Surrogate-model predictions

Formula  Functional  Remark  Ideal work of separation [J m⁻²]
Hf₅Al₃N (101̄0)/Sc₂Te₃ (001)  ML-estimated r²SCAN+rVV10  this method failed a lab check: work of separation  1.15